Crystal, Method, φBn [eV]
Tl (0001) in contact with cubic perovskite-structured KTaO3 (110), ML-r2SCAN+rVV10 with HSE06 band edges, -0.53
Bi(0001) on LaGaO3(100) (orthorhombic perovskite structure), ML-r2SCAN+rVV10 with HSE06 band edges, 2.18
Nb(110) on BeAl2O4(101) (olivine structure), ML-r2SCAN+rVV10 with HSE06 band edges, 3.97
Cu3Au (111) in contact with bixbyite-structured Sc2O3 (110), ML-r2SCAN+rVV10 with HSE06 band edges, 2.53
Cd (0001) in contact with bixbyite-structured Y2O3 (110), ML-r2SCAN+rVV10 with HSE06 band edges, 2.28
Ni (111) in contact with TiO2-ended cubic perovskite-structured BaTiO3 (001), ML-r2SCAN+rVV10 with HSE06 band edges, 0.14
W(110) on SrO(001) (rock salt structure), ML-r2SCAN+rVV10 with HSE06 band edges, 1.49
Pb (001) in contact with La-ended X1 oxyorthosilicate-structured La2SiO5 (010), ML-r2SCAN+rVV10 with HSE06 band edges, 2.48